1. Co3O2S in Cc: ML-DFT-r2SCAN conduction-band effective mass 2.1 m_0
2. monoclinic C₂₆H₃₉Cl₂DyN₂O₄ in C2, monoclinic: ML-r²SCAN+rVV10 conduction-band effective mass 11 m_0
3. orthorhombic BrCdGdS₂ in Pnma, orthorhombic: ML-DFT-r2SCAN conduction-band effective mass 1.9 m_0
4. monoclinic CuF₆Pd₂ in C2/m, monoclinic: ML-DFT-r2SCAN conduction-band effective mass 6 m_0
5. Pu2Mn5Cd9I12Br24 in R-3m: ML-r²SCAN+U+rVV10 conduction-band effective mass 18 m_0
6. monoclinic Li₃NaO₇V₂ in C2/m, monoclinic: ML-DFT-r2SCAN conduction-band effective mass 9 m_0
7. SrNb2V2O11 in Cc: ML-DFT-r2SCAN conduction-band effective mass 1.4 m_0
8. trigonal MnSe₅Zn₄ in P3m1, trigonal: ML-HSE06 with spin–orbit coupling conduction-band effective mass 0.19 m_0
9. Na2TeI4Cl2 in I4/mmm: ML-r²SCAN+rVV10 conduction-band effective mass 0.4 m_0
10. trigonal C₈H₅F₃Os₂ in P3₂, trigonal: ML-r²SCAN+rVV10 conduction-band effective mass 4 m_0
11. orthorhombic SSe₂Sr₃ in Immm, orthorhombic: ML-r²SCAN+rVV10 conduction-band effective mass 0.4 m_0
12. LuMg2InO2(PO4)2 in P21/c: ML-r²SCAN+rVV10 conduction-band effective mass 0.5 m_0
13. tetragonal CeCoK₂O₄ in I4̄, tetragonal: ML-r²SCAN+U conduction-band effective mass 24 m_0
14. CsNa2AgO2 in Pnnm: ML-DFT-r2SCAN conduction-band effective mass 0.9 m_0
15. orthorhombic MgO₆SnTi₂ in Amm2, orthorhombic: ML-r²SCAN, without spin-orbit coupling, over all directions conduction-band effective mass 1.9 m_0
16. monoclinic C₇H₇Cl₂O in P2₁/c, monoclinic: ML-r²SCAN+rVV10 conduction-band effective mass 5 m_0
17. rhombohedral Cl₆Na₂RbTl in R3, rhombohedral: ML-r²SCAN+rVV10 conduction-band effective mass 1.5 m_0
18. monoclinic Cr₃H₁₄Na₅ in P2₁/c, monoclinic: ML-r²SCAN+U conduction-band effective mass 2.2 m_0
19. Gd9Sc3PbO19 in P42/mnm: ML-DFT-r2SCAN conduction-band effective mass 1.5 m_0
20. CrO4 in I-42m: ML-r²SCAN+rVV10 conduction-band effective mass 5 m_0
21. orthorhombic As₂Hg₄O₇ in Pnma, orthorhombic: ML-DFT-r2SCAN conduction-band effective mass 0.4 m_0
22. monoclinic F₄GeO₂Sn in P2₁/c, monoclinic: ML-r²SCAN+rVV10 conduction-band effective mass 0.4 m_0
23. C7H4BiBr3O2S2 in P-1: ML-r²SCAN+rVV10 conduction-band effective mass 3 m_0
24. orthorhombic Br₃FGeTl₂ in Amm2, orthorhombic: ML-r²SCAN+rVV10 conduction-band effective mass 0.3 m_0
25. Pr2CoSiO6 in P4mm: ML-DFT-r2SCAN conduction-band effective mass 3 m_0
26. K2InScSe4 in P2/m: ML-r²SCAN+rVV10 conduction-band effective mass 0.5 m_0
27. orthorhombic BaMgS₄Si in Pna2₁, orthorhombic: ML-DFT-r2SCAN conduction-band effective mass 0.9 m_0
28. trigonal Cl₆HfInNa in P3̄1c, trigonal: ML-r²SCAN+rVV10 conduction-band effective mass 2.6 m_0
29. CuIn8Al7O24 in P-6m2: ML-DFT-r2SCAN conduction-band effective mass 5 m_0
30. orthorhombic C₁₀H₁₁Cl₄GaSi₂ in Cmc2₁, orthorhombic: ML-r²SCAN+rVV10 conduction-band effective mass 2.5 m_0
31. triclinic Al₆S₂Se₉V₂ in P1̄, triclinic: ML-r²SCAN+rVV10, without spin-orbit coupling, over all directions conduction-band effective mass 2.5 m_0
32. cubic Cs₂F₆InK in Fm3̄m, cubic: ML-DFT-r2SCAN conduction-band effective mass 0.5 m_0